Machine-learning estimates, not calculations

Calculations on substitutional platinum paired with a potassium interstitial defect in Si with ML-HSE yield a binding energy E_b (positive if bound) for Pt(Si) (q = 0) + K(i) (q = +1) → (Pt(Si)–K(i)) (q = +1) of 0.31 eV.